a bilayer of InSe was studied in ML-r2SCAN+rVV10 (remark: this method failed a lab check), where its work of separation equals 0.240 J/m².
Ga migration by the interstitial mechanism in MnGaSb2 in P-4m2 (path: the easiest) was studied in ML-r2SCAN+rVV10 on a learned potential's paths, where its migration barrier equals 0.36 eV.